Surrogate-model predictions

Crystal, System, Functional, Binding energy at E_F = mid-gap [eV]
monoclinic HfO2, complex of a single Zr atom replacing Hf and one Ni atom in place of a host Hf atom at nearest-neighbour separation, estimated HSE06, 0.05